Task: estimate the ML-r2SCAN meta-GGA result for intermetallic ScZn<sub>11</sub> (I4<sub>1</sub>/amd).
Answer: modulus of elasticity in shear 56 GPa

Task: estimate the ML-HSE06 with spin–orbit coupling result for Si<sub>1−x</sub>Ge<sub>x</sub> (x = 0.28125)/Ge (substrate: Si<sub>0.875</sub>Ge<sub>0.125</sub>(001)) (remark: this method failed a lab check).
Answer: barrier height for electrons going from Si<sub>0.71875</sub>Ge<sub>0.28125</sub> to Ge 0.31 eV

Task: estimate the ML-HSE06 hybrid DFT result for P on O's site in AgAuO2 (P21/c) (remark: further charges may be stable).
Answer: (+/0) defect level above the top of the valence band 0.82 eV

Q: What does ML-r2SCAN meta-GGA give for the (10-10) surface of TiCuGe (P-62m)?
A: The surface formation energy is 1.82 J/m².

Task: estimate the ML-r2SCAN meta-GGA result for Ta<sub>2</sub>SbS<sub>10</sub> (P2<sub>1</sub>2<sub>1</sub>2) (remark: without LO-TO splitting).
Answer: highest phonon wavenumber at q = 0 (without LO–TO splitting) 527 cm⁻¹

Task: estimate the ML-r2SCAN with HSE06 band edges result for N<sub>Zn</sub> in LiTlHgZnS<sub>4</sub> (I-4) (remark: further charges may be stable).
Answer: (+/0) defect level above the top of the valence band 1.42 eV

Task: estimate the ML-r2SCAN+rVV10 with HSE06 band edges result for rhombohedral CdCN<sub>2</sub> (01-12)/monoclinic HfSe<sub>3</sub> (001).
Answer: barrier height for holes going from CdCN<sub>2</sub> to HfSe<sub>3</sub> 0.10 eV

Task: estimate the ML-r2SCAN meta-GGA result for the (010) face of barium sodium sulfide (BaNa<sub>3</sub>S<sub>10</sub>) (P2<sub>1</sub>/c).
Answer: E<sub>vac</sub> − E<sub>VBM</sub> 4.83 eV

Task: estimate the ML model of a dielectric-dependent hybrid with spin–orbit coupling result for PbZr<sub>x</sub>Sn<sub>1−x</sub>O<sub>3</sub> (x = 0.75)/SrSnO<sub>3</sub> (substrate: Ba<sub>0.5</sub>Pb<sub>0.5</sub>SnO<sub>3</sub>(001)) (remark: this method failed a lab check).
Answer: barrier height for electrons going from PbZr<sub>0.75</sub>Sn<sub>0.25</sub>O<sub>3</sub> to SrSnO<sub>3</sub> -0.66 eV

Q: What does ML-HSE06 hybrid DFT give for the (30-1) surface of Na2PdP2O7 (C2/c) (from the bulk band edges)?
A: The E<sub>vac</sub> − E<sub>VBM</sub> is 7.30 eV.

Task: estimate the ML-r2SCAN meta-GGA result for intermetallic BaIn<sub>6</sub>Ga<sub>2</sub> (P4/mmm).
Answer: bulk modulus B 41.9 GPa

Q: What does ML-r2SCAN+rVV10 give for amorphous Ag53Zn47 oxide (remark: a learned potential made the glass)?
A: The energy of formation from the elements is -0.95 eV atom⁻¹.

Q: What does ML-HSE06 with spin–orbit coupling give for Al<sub>x</sub>Ga<sub>1−x</sub>As (x = 0.125)/In<sub>x</sub>Al<sub>1−x</sub>As (x = 0.3125) (substrate: InP(001)) (remark: this method failed a lab check)?
A: The barrier height for electrons going from Al<sub>0.125</sub>Ga<sub>0.875</sub>As to In<sub>0.3125</sub>Al<sub>0.6875</sub>As is 0.47 eV.

Task: estimate the ML-r2SCAN with HSE06 band edges result for a CuGa<sub>2</sub>/BAs (110) Schottky contact (remark: this method failed a lab check).
Answer: Schottky barrier to the conduction band 1.61 eV

Task: estimate the ML-HSE06+D3 result for TePb<sub>17</sub>S<sub>36</sub> (P-6m2).
Answer: estimated electronic band gap 0.69 eV

Q: What does ML-r2SCAN meta-GGA give for Cu<sub>4</sub>ON<sub>3</sub> (Pm-3m)?
A: The electrical resistivity at 300 K is 29.7 μΩ-cm.

Q: What does ML-r2SCAN+rVV10 give for Sr(001) on GaN(11−20) (wurtzite structure) (remark: this method failed a lab check)?
A: The reversible work per unit area to separate the interface into two free surfaces is 1.48 J/m².

Q: What does ML-r2SCAN meta-GGA give for ScAg<sub>9</sub>Ge<sub>2</sub>Au<sub>3</sub> (131) (Cmmm)?
A: The work function Φ is 4.47 eV.

Q: What does ML-r2SCAN+rVV10 with HSE06 band edges give for cubic PbSe (100)/cubic RbMnF<sub>3</sub> (100)?
A: The barrier height for holes going from PbSe to RbMnF<sub>3</sub> is 1.81 eV.

Q: What does ML-r2SCAN meta-GGA give for Cu2GaAlS4 (I-42m)?
A: The modulus of elasticity in shear is 37.8 GPa.

Task: estimate the ML-r2SCAN meta-GGA result for the Mg–Te antisite pair in Mg<sub>3</sub>TeO<sub>6</sub> (P-1) (charge: 0).
Answer: site-exchange energy for two neighboring atoms 4.92 eV

Task: estimate the ML-r2SCAN+rVV10 result for AlHfSrO<sub>x</sub> glass (Al:Hf:Sr = 63:26:11) (remark: a learned potential made the glass).
Answer: Young's modulus E 130 GPa

Task: estimate the ML-r2SCAN meta-GGA result for Y in Ti at 500 K.
Answer: GB segregation free energy -0.28 eV

Task: estimate the ML-r2SCAN and r2SCAN+rVV10 result for GaSiSe (Pnnm).
Answer: total (electronic + ionic) dielectric constant 9.8